Surrogate-model predictions

rock-salt MgO, Al on Mg's site next to interstitial N / ML-predicted HSE06 (remark: shallow levels aren't counted) / E(+3/+2) − E_VBM 0.68 eV
beta-Ga2O3 (C2/m), Sn substituting for Ga next to interstitial Li / ML-HSE06 / binding energy (attraction positive) for Sn_Ga(+1) + Li_i(+1) + 2 e⁻ → Sn_Ga–Li_i(0) -0.27 eV